Within ML-r2SCAN+rVV10, amorphous Si39Zr21Se40 (remark: a learned potential made the glass) is found to have a Young's modulus of 51.0 GPa.
Within ML-r2SCAN+rVV10, Si₀.₄₇B₀.₃₄Al₀.₁₉O₁.₇₃ glass (remark: a learned potential made the glass) is found to have a Young's modulus of 55 GPa.
Within ML-r2SCAN+rVV10, B<sub>0.61</sub>Y<sub>0.27</sub>Al<sub>0.12</sub>O<sub>x</sub>N<sub>y</sub> glass (N/(N+O) = 0.5) (remark: a learned potential made the glass) is found to have a Young's modulus of 102 GPa.
Mg<sub>0.61</sub>Sr<sub>0.39</sub>O<sub>x</sub>N<sub>y</sub> glass (N/(N+O) = 0.42) was studied in ML-r2SCAN+rVV10 (remark: a learned potential made the glass), where its Young's modulus equals 74 GPa.
Si<sub>0.41</sub>Zr<sub>0.36</sub>Nb<sub>0.23</sub>O<sub>2.115</sub> glass was studied in ML-r2SCAN+rVV10 (remark: a learned potential made the glass), where its Young's modulus equals 80 GPa.
Ti<sub>0.58</sub>In<sub>0.28</sub>Si<sub>0.14</sub>O<sub>1.86</sub> glass was studied in ML-r2SCAN+rVV10 (remark: a learned potential made the glass), where its Young's modulus equals 109 GPa.
Within ML-r2SCAN+rVV10, In<sub>26</sub>Te<sub>74</sub> glass (remark: a learned potential made the glass) is found to have a Young's modulus of 22.8 GPa.
Within ML-r2SCAN+rVV10, Si<sub>0.72</sub>Ti<sub>0.16</sub>Na<sub>0.12</sub>O<sub>1.82</sub> glass (remark: a learned potential made the glass) is found to have a Young's modulus of 60 GPa.
non-crystalline Ni<sub>0.7</sub>P<sub>0.3</sub> was studied in ML-r2SCAN (remark: a learned potential made the glass; the modulus is about 15% above a fully relaxed glass's), where its Young's modulus equals 123 GPa.
amorphous W75Lu25 oxide was studied in ML-r2SCAN+rVV10 (remark: a learned potential made the glass), where its Young's modulus equals 42.6 GPa.
Within ML-r2SCAN+rVV10, Zn<sub>0.42</sub>Al<sub>0.34</sub>Ga<sub>0.24</sub>O<sub>1.29</sub> glass (remark: a learned potential made the glass) is found to have a Young's modulus of 107 GPa.
Within ML-r2SCAN+rVV10, Ti<sub>0.47</sub>Al<sub>0.4</sub>Ba<sub>0.13</sub>O<sub>1.67</sub> glass (remark: a learned potential made the glass) is found to have a Young's modulus of 106 GPa.
Within ML-r2SCAN+rVV10, Al<sub>0.69</sub>Y<sub>0.31</sub>O<sub>x</sub>N<sub>y</sub> glass (N/(N+O) = 0.28) (remark: a learned potential made the glass) is found to have a Young's modulus of 142 GPa.
Al<sub>0.54</sub>Hf<sub>0.39</sub>Y<sub>0.07</sub>O<sub>1.695</sub> glass was studied in ML-r2SCAN+rVV10 (remark: a learned potential made the glass), where its Young's modulus equals 150 GPa.
Within ML-r2SCAN+rVV10, amorphous Al87C7N6 at 2.412 g/cm³ (remark: a learned potential made the glass) is found to have a Young's modulus of 119 GPa.
Bi<sub>0.56</sub>In<sub>0.44</sub>O<sub>1.5</sub> glass was studied in ML-r2SCAN+rVV10 (remark: a learned potential made the glass), where its Young's modulus equals 58 GPa.
Li<sub>0.47</sub>Al<sub>0.47</sub>Ti<sub>0.06</sub>O<sub>1.06</sub> glass was studied in ML-r2SCAN+rVV10 (remark: a learned potential made the glass), where its Young's modulus equals 103 GPa.
Within ML-r2SCAN+rVV10, Ge<sub>15</sub>Se<sub>54</sub>Te<sub>31</sub> glass (remark: a learned potential made the glass) is found to have a Young's modulus of 15.6 GPa.
non-crystalline Ge<sub>18</sub>P<sub>7</sub>Sn<sub>75</sub> was studied in ML-r2SCAN+rVV10 (remark: a learned potential made the glass), where its Young's modulus equals 49.5 GPa.
Within ML-r2SCAN, non-crystalline B<sub>8</sub>Co<sub>53</sub>Fe<sub>22</sub>Mg<sub>17</sub> (remark: a learned potential made the glass; the modulus is about 15% above a fully relaxed glass's) is found to have a Young's modulus of 121 GPa.
amorphous Si86Al12In2 oxide was studied in ML-r2SCAN+rVV10 (remark: a learned potential made the glass), where its Young's modulus equals 69 GPa.
amorphous Ta83La17 oxide was studied in ML-r2SCAN+rVV10 (remark: a learned potential made the glass), where its Young's modulus equals 86 GPa.
Within ML-r2SCAN+rVV10, Si<sub>0.88</sub>N<sub>0.09</sub>C<sub>0.03</sub> glass (ρ = 2.309 g/cm³) (remark: a learned potential made the glass) is found to have a Young's modulus of 121 GPa.
B–H glass (67 at.% B and 33 at.% H, ρ = 1.646 g/cm³) was studied in ML-r2SCAN+rVV10 (remark: a learned potential made the glass), where its Young's modulus equals 117 GPa.
Within ML-r2SCAN+rVV10, amorphous Hf14Se86 (remark: a learned potential made the glass) is found to have a Young's modulus of 17.8 GPa.
Ga<sub>0.36</sub>Sn<sub>0.25</sub>Zn<sub>0.25</sub>Al<sub>0.14</sub>O<sub>1.5</sub> glass was studied in ML-r2SCAN+rVV10 (remark: a learned potential made the glass), where its Young's modulus equals 119 GPa.
Within ML-r2SCAN+rVV10, amorphous Al83Hf17 oxide (remark: a learned potential made the glass) is found to have a Young's modulus of 160 GPa.
Al<sub>0.85</sub>Hf<sub>0.08</sub>Si<sub>0.07</sub>O<sub>x</sub>N<sub>y</sub> glass (N/(N+O) = 0.5) was studied in ML-r2SCAN+rVV10 (remark: a learned potential made the glass), where its Young's modulus equals 195 GPa.
Within ML-r2SCAN+rVV10, Sn<sub>0.6</sub>Zn<sub>0.23</sub>Nb<sub>0.17</sub>O<sub>1.855</sub> glass (remark: a learned potential made the glass) is found to have a Young's modulus of 114 GPa.
amorphous Ge44Si21Se35 was studied in ML-r2SCAN+rVV10 (remark: a learned potential made the glass), where its Young's modulus equals 50.7 GPa.
Within ML-r2SCAN+rVV10, amorphous Si8Te92 (remark: a learned potential made the glass) is found to have a Young's modulus of 18.3 GPa.
Al<sub>0.41</sub>Ta<sub>0.34</sub>Nb<sub>0.25</sub>O<sub>2.09</sub> glass was studied in ML-r2SCAN+rVV10 (remark: a learned potential made the glass), where its Young's modulus equals 97 GPa.